Output of a DFT surrogate for possibly hypothetical materials (not first-principles results)

With ML-r2SCAN+rVV10, we obtain for Ag2CuGeS4 (I-42m) a bulk modulus of 73 GPa.
Calculations on hexagonal Ca₂CuBe₂P₃ (P6₃/mmc, no. 194) with ML-DFT (r2SCAN) yield a bulk modulus of 83 GPa.
With ML-DFT (r2SCAN), we obtain for monoclinic Sr₂CrUO₆ (P2₁/c, no. 14) a bulk modulus of 154 GPa.
Calculations on orthorhombic SrV₂O₅ (Pmmn, no. 59) with ML-r2SCAN+U yield a bulk modulus of 75 GPa.
Calculations on tetragonal Cu₂CrTe₄ (P4̄2m, no. 111) with ML-r2SCAN+rVV10 yield a bulk modulus of 26.3 GPa.
Calculations on rhombohedral Bi₂InTe₄ (R3̄m, no. 166) with ML-r2SCAN+rVV10 yield a bulk modulus of 32.9 GPa.
With ML-DFT (r2SCAN), we obtain for hexagonal HfTaBe₄ (P6/mmm, no. 191) a bulk modulus of 152 GPa.
With ML-DFT (r2SCAN), we obtain for orthorhombic CrTi₂C₃ (Immm, no. 71) a bulk modulus of 273 GPa.
With ML-DFT (r2SCAN), we obtain for ZrNiPdAl (P63mc) a bulk modulus of 157 GPa.
Calculations on orthorhombic MgBe₃Se₄ (Pmn2₁, no. 31) with ML-DFT (r2SCAN) yield a bulk modulus of 69 GPa.
With ML-r2SCAN+rVV10, we obtain for tetragonal Cs₂AuIn₆ (I4/mmm, no. 139) a bulk modulus of 22.4 GPa.
Calculations on cubic AcHS (F4̄3m, no. 216) with ML-DFT (r2SCAN) yield a bulk modulus of 68 GPa.
With ML-DFT (r2SCAN), we obtain for triclinic Nb₃Ni₃Ir₂ (P1̄, no. 2) a bulk modulus of 245 GPa.
With ML-DFT (r2SCAN), we obtain for triclinic Sc₁₃B₂ (P1̄, no. 2) a bulk modulus of 60 GPa.
Calculations on Sc3Ge6SbTe12 (P-1) with ML-r2SCAN+rVV10 yield a bulk modulus of 36.5 GPa.
With ML-DFT (r2SCAN), we obtain for cubic KCaSb (F4̄3m, no. 216) a bulk modulus of 24.0 GPa.